Machine-learning estimates, not calculations

- cadmium sulfide (0001)B [P6$_3$mc] covered by gold (110) [Fm$\bar{3}$m]: surrogate r²SCAN+rVV10 (remark: this method failed a lab check: work of separation) work of separation (WoS) 1.28 J/m²
- bismuth (0001) [R$\bar{3}$m] covered by MgAg (110) [Pm$\bar{3}$m]: surrogate r²SCAN+rVV10 work of separation (WoS) 0.77 J/m²
- nickel arsenide (10$\bar{1}$0) [P6$_3$/mmc] covered by chromium (111) [Im$\bar{3}$m]: surrogate r²SCAN+rVV10 work of separation (WoS) 3.73 J/m²
- magnesium ditelluride (100) [Pa$\bar{3}$] covered by zirconium silicon sulfide (001) [P4/nmm]: surrogate r²SCAN+rVV10 (remark: this method failed a lab check: work of separation) work of separation (WoS) 0.33 J/m²